C7H5SO2 [P21/c] by ML-r2SCAN + spin-orbit coupling -> valence spin splitting coefficient α 0.0000 eV Å
BiTaCl8 [Cm, No. 8] by ML-r2SCAN + spin-orbit coupling -> valence spin splitting coefficient α 0.1123 eV Å
CsK2Ga9 [I-4m2, No. 119] by ML-r2SCAN + spin-orbit coupling -> valence spin splitting coefficient α 0.2602 eV Å
Ca4HfPa6As2N12 [P-1, No. 2] by ML-r2SCAN + spin-orbit coupling -> valence spin splitting coefficient α 0.0000 eV Å
InPtTaO6 [P-31c, No. 163] by ML-r2SCAN + spin-orbit coupling -> valence spin splitting coefficient α 0.0000 eV Å
K2Pt(NO2)4F2 [P1, No. 1] by ML-r2SCAN + spin-orbit coupling -> valence spin splitting coefficient α 0.0793 eV Å
BaTi2O5 [Pbam, No. 55] by ML-r2SCAN + spin-orbit coupling -> valence spin splitting coefficient α 0.0000 eV Å
C9H14AgN3O5 [P-1, No. 2] by ML-r2SCAN + spin-orbit coupling -> valence spin splitting coefficient α 0.0000 eV Å
Ga(NH3)3F3 [P2_1/c, No. 14] by ML-r2SCAN + spin-orbit coupling -> valence spin splitting coefficient α 0.0000 eV Å
CsRb2GeF7 [P2_1, No. 4] by ML-r2SCAN + spin-orbit coupling -> valence spin splitting coefficient α 0.0663 eV Å
H27C11N16O4 [P-1, No. 2] by ML-r2SCAN + spin-orbit coupling -> valence spin splitting coefficient α 0.0000 eV Å
K3Pr2ScS6 [C2/m, No. 12] by ML-r2SCAN + spin-orbit coupling -> valence spin splitting coefficient α 0.0000 eV Å
V6H16Cl4N4Pt [P2_1/c, No. 14] by ML-r2SCAN + spin-orbit coupling -> valence spin splitting coefficient α 0.0000 eV Å
Ti2V8O15 [C2/c] by ML-r2SCAN + spin-orbit coupling -> valence spin splitting coefficient α 0.0000 eV Å
K5B2PtF9 [I-42m, No. 121] by ML-r2SCAN + spin-orbit coupling -> valence spin splitting coefficient α 0.0691 eV Å
Cs3Na3HgF8 [R-3m, No. 166] by ML-r2SCAN + spin-orbit coupling -> valence spin splitting coefficient α 0.0000 eV Å
C8H15Zr3O3S [P-1, No. 2] by ML-r2SCAN + spin-orbit coupling -> valence spin splitting coefficient α 0.0000 eV Å
KScCl4 [C2/c, No. 15] by ML-r2SCAN + spin-orbit coupling -> valence spin splitting coefficient α 0.0000 eV Å
NaUO2(AlO3) [Pbcm, No. 57] by ML-r2SCAN + spin-orbit coupling -> valence spin splitting coefficient α 0.0000 eV Å
Na8GeSb4 [Fd-3m, No. 227] by ML-r2SCAN + spin-orbit coupling -> valence spin splitting coefficient α 0.0000 eV Å
NaBa2InBr6 [R3] by ML-r2SCAN + spin-orbit coupling -> valence spin splitting coefficient α 0.0886 eV Å
KIO3 [R3c, No. 161] by ML-r2SCAN + spin-orbit coupling -> valence spin splitting coefficient α 0.4166 eV Å
Ca4NiO6 [R-3c] by ML-r2SCAN + spin-orbit coupling -> valence spin splitting coefficient α 0.0000 eV Å
Sr6ThO8 [Fm-3m, No. 225] by ML-r2SCAN + spin-orbit coupling -> valence spin splitting coefficient α 0.0000 eV Å
B11H12N2O3S [P-1, No. 2] by ML-r2SCAN + spin-orbit coupling -> valence spin splitting coefficient α 0.0000 eV Å
Ga2(TeO3)F2 [Pbcn, No. 60] by ML-r2SCAN + spin-orbit coupling -> valence spin splitting coefficient α 0.0000 eV Å
ZrSe2IBr [P-1, No. 2] by ML-r2SCAN + spin-orbit coupling -> valence spin splitting coefficient α 0.0000 eV Å
CdPbSe2 [R3m, No. 160] by ML-r2SCAN + spin-orbit coupling -> valence spin splitting coefficient α 0.5566 eV Å
C8H6MgBr2As4 [P4/mmm, No. 123] by ML-r2SCAN + spin-orbit coupling -> valence spin splitting coefficient α 0.0000 eV Å
Fr2Pt(NO2)4Cl2 [P2_1/c, No. 14] by ML-r2SCAN + spin-orbit coupling -> valence spin splitting coefficient α 0.0000 eV Å
SbO2Br [Cmcm, No. 63] by ML-r2SCAN + spin-orbit coupling -> valence spin splitting coefficient α 0.0000 eV Å
Sr2ZnUO6 [Fm-3m, No. 225] by ML-r2SCAN + spin-orbit coupling -> valence spin splitting coefficient α 0.0000 eV Å